Output of a DFT surrogate for known or invented materials.

Within ML-DFT-HSE06, a (110)-oriented InTiNbO6 surface (P42nm) (from the bulk band edges) is found to have an ionization energy of 8.28 eV.
The (110) surface of LiBTe2 (I-42d) (from the bulk band edges) was studied in ML-r2SCAN+rVV10, where its ionization energy equals 5.05 eV.
Within ML-DFT-HSE06, a (100)-oriented YZn2VO6 surface (P-1) (from the bulk band edges) is found to have an ionization energy of 7.60 eV.
Within ML-DFT-r2SCAN, the (1-12) surface of Ba2SrZr3F18 (P1) (from the bulk band edges) is found to have an ionization energy of 9.43 eV.
a (001)-oriented NaZnAl2N3 surface (Pbam) (from the bulk band edges) was studied in ML-DFT-HSE06, where its ionization energy equals 3.59 eV.
Within ML-r2SCAN+rVV10, the (100) surface of Fe14H20CoCuN4O12 (P-1) (from the bulk band edges) is found to have an ionization energy of 3.95 eV.
Within ML-DFT-r2SCAN, a (100)-oriented NaB5O8 surface (P21/c) (from the bulk band edges) is found to have an ionization energy of 8.16 eV.
Within ML-DFT-HSE06, a (20-1)-oriented NaBrF6 surface (C2/m) (from the bulk band edges) is found to have an ionization energy of 9.67 eV.
The (100) surface of SrS(MoO3)2 (C2/c) (from the bulk band edges) was studied in ML-DFT-HSE06, where its ionization energy equals 7.44 eV.
Within ML-r2SCAN+rVV10, the (10-2) surface of C20H14Br2 (P21/c) (from the bulk band edges) is found to have an ionization energy of 5.32 eV.
Within ML-DFT-HSE06, a (110)-oriented chalcopyrite BeGeAs2 surface (from the bulk band edges) is found to have an ionization energy of 5.35 eV.
a (100)-oriented PrSeO4F surface (P-1) (from the bulk band edges) was studied in ML-DFT-r2SCAN (remark: 4f levels left out), where its ionization energy equals 8.90 eV.
Within ML-DFT-r2SCAN, a (10-1)-oriented Sr2NbN3 surface (C2/c) (from the bulk band edges) is found to have an ionization energy of 2.88 eV.
Within ML-DFT-HSE06, a (011)-oriented SiN3 surface (Imma) (from the bulk band edges) is found to have an ionization energy of 7.87 eV.
Within ML-DFT-r2SCAN, a (111)-oriented YBi3Mo2O12 surface (C2/c) (from the bulk band edges) is found to have an ionization energy of 6.78 eV.
The (40-1) surface of PdSc2Se4 (C2/m) (from the bulk band edges) was studied in ML-DFT-r2SCAN, where its ionization energy equals 5.57 eV.
The (10-1) surface of NH4BiO2 (P21/c) (from the bulk band edges) was studied in ML-DFT-HSE06, where its ionization energy equals 5.60 eV.
The (110) face of CeO(SeO4) (C2/c) (from the bulk band edges) was studied in ML-DFT-r2SCAN, where its ionization energy equals 8.64 eV.
The (110) surface of ZnGa2S4 (Pnma) (from the bulk band edges) was studied in ML-DFT-r2SCAN, where its ionization energy equals 7.26 eV.
Within ML-DFT-HSE06, a (0001)-oriented WMo2Se6 surface (P-6m2) (from the bulk band edges) is found to have an ionization energy of 5.33 eV.
Within ML-DFT-HSE06, a (10-17)-oriented MgCaO2 surface (R-3m) (from the bulk band edges) is found to have an ionization energy of 5.05 eV.
Within ML-DFT-HSE06, a (112)-oriented Gd2ZrO5 surface (Cmcm) (from the bulk band edges) is found to have an ionization energy of 6.60 eV.
Within ML-r2SCAN+rVV10, a (100)-oriented Zn3CoS4 surface (P-43m) (from the bulk band edges) is found to have an ionization energy of 5.62 eV.
Within ML-DFT-HSE06, the (001) surface of Al2PN3 (P-42m) (from the bulk band edges) is found to have an ionization energy of 6.37 eV.
The (001) surface of Hf7SiO16 (P-1) (from the bulk band edges) was studied in ML-DFT-r2SCAN, where its ionization energy equals 7.53 eV.
Within ML-DFT-HSE06, a (110)-oriented MgNiZrO4 surface (Imma) (from the bulk band edges) is found to have an ionization energy of 6.02 eV.
Within ML-DFT-HSE06, a (10-10)-oriented LiNiBr3 surface (P63/mmc) (from the bulk band edges) is found to have an ionization energy of 7.32 eV.
Within ML-DFT-HSE06, a (101)-oriented Ti3N4 surface (Pnma) (from the bulk band edges) is found to have an ionization energy of 5.73 eV.
a (001)-oriented SnS2 surface (P42/nmc) (from the bulk band edges) was studied in ML-DFT-HSE06, where its ionization energy equals 6.75 eV.
The (0001) surface of CsYS2 (R-3m) (from the bulk band edges) was studied in ML-r2SCAN+rVV10, where its ionization energy equals 1.95 eV.
The (01-12) surface of Ag6Sb3AsS10 (R3) (from the bulk band edges) was studied in ML-DFT-HSE06, where its ionization energy equals 5.87 eV.
Within ML-DFT-HSE06, a (110)-oriented Sr2IrF8 surface (C2/m) (from the bulk band edges) is found to have an ionization energy of 7.12 eV.